Machine-learning estimates, not calculations

crystal & functional & remark & result \\
\hline
Ti$_{5}$Si$_{4}$(100)/Pb$_{3}$O$_{4}$(110) stack & surrogate r2SCAN+rVV10 & this method failed a lab check: work of separation & work of separation (WoS) 2.78 J m⁻² \\
Pm-3m TmTl(110) on R-3m KPrS2(10-14) & surrogate r2SCAN+rVV10 & this method failed a lab check: work of separation & work of separation (WoS) 0.82 J m⁻² \\
ScPt(110)/CuSe$_{2}$(101) stack & surrogate r2SCAN+rVV10 & - & work of separation (WoS) 2.41 J m⁻² \\
Pt(110)/K$_{3}$P(0001) stack & surrogate r2SCAN+rVV10 & this method failed a lab check: work of separation & work of separation (WoS) 1.63 J m⁻² \\
Im-3m Li(100) on P4/nmm ThOS(001) & surrogate r2SCAN+rVV10 & this method failed a lab check: work of separation & work of separation (WoS) 1.01 J m⁻² \\
WSi$_{2}$(001)/ThSe$_{2}$(001) stack & surrogate r2SCAN+rVV10 & this method failed a lab check: work of separation & work of separation (WoS) 1.43 J m⁻² \\
Bi(0001)/Cu$_{2}$CdSnS$_{4}$(001) stack & surrogate r2SCAN+rVV10 & this method failed a lab check: work of separation & work of separation (WoS) 0.42 J m⁻² \\
Mo$_{3}$Si(111)/Cu(100) stack & surrogate r2SCAN+rVV10 & - & work of separation (WoS) 3.53 J m⁻² \\
Ba$_{2}$BiSbO$_{6}$(11$\bar{2}$0)/ZnTe(110) stack & surrogate r2SCAN+rVV10 & - & work of separation (WoS) 0.62 J m⁻² \\
NdZn(110)/Ru(10$\bar{1}$0) stack & surrogate r2SCAN+rVV10 & - & work of separation (WoS) 3.84 J m⁻² \\
CuAl(11$\bar{2}$)/TiO(201) stack & surrogate r2SCAN+rVV10 & - & work of separation (WoS) 2.27 J m⁻² \\
Pd$_{3}$Sn(111)/Zn(0001) stack & surrogate r2SCAN+rVV10 & - & work of separation (WoS) 2.03 J m⁻² \\
Co(0001) on top of Sr-terminated SrZrO$_{3}$(010) & surrogate r2SCAN+rVV10 & this method failed a lab check: a work of adhesion's change between two substrates & interfacial cleavage energy 1.22 J m⁻² \\
LaCuO$_{3}$(01$\bar{1}$2)/Pt(110) stack & surrogate r2SCAN+rVV10 & - & work of separation (WoS) 3 J m⁻² \\
MoC(11$\bar{2}$0)/Pt$_{2}$Ge(11$\bar{2}$1) stack & surrogate r2SCAN+rVV10 & - & work of separation (WoS) 3.6 J m⁻² \\
SrCN$_{2}$(01$\bar{1}$2)/La$_{2}$O$_{2}$Se(0001) stack & surrogate r2SCAN+rVV10 & - & work of separation (WoS) 0.84 J m⁻² \\